Estimates, from a fitted model

# ML-estimated average volume per atom [Å³ per atom]; ML-estimated melting point [kelvin]; ML-estimated polycrystalline bulk modulus [GPa]; ML-estimated Young's modulus [GPa]; ML-estimated Debye temperature [kelvin]
P2Te3: 27.5 642 27.5 44 176
RbFeMgTe3: 33.5 1038 18.9 25 156
SrB2H4O6: 8.98 886 54 71 459
NbLaTe2O8: 14.68 1361 63 100 325
Ca2Sn5Rh3: 21.3 1394 89 100 246
Nd3As5O12: 15.33 1212 64 80 334
SrCu2Se2: 20.8 1418 59 62 231
GdRuGa: 19.13 1520 101 120 257
LiCu4As3S12: 20.8 748 33.3 44 263
P2Pd5 (C2/c, no. 15): 14.44 1273 162 100 233
KBe4As3: 17.40 1640 50 79 378
Na2NiMo2O8: 13.52 1244 54 70 368
RbSrFeGe2O7: 15.47 1441 69 73 344
Sr2Tl6C4O4F: 19.51 1052 42.6 48 175
Al3Fe: 14.74 1376 108 190 572
LaCd2Ge2: 22.9 1225 65 90 250
KSiP2O7F: 12.98 1071 42.4 80 493
H5SnC4SO3Br3: 16.31 452 11.0 15 184
P-1 KC5O4N2H6Cl: 11.38 488 13.3 19 276
Gd3Fe2Pt6: 18.05 1720 150 140 218
La7ZnIn5Pd3O22: 13.61 1849 147 150 379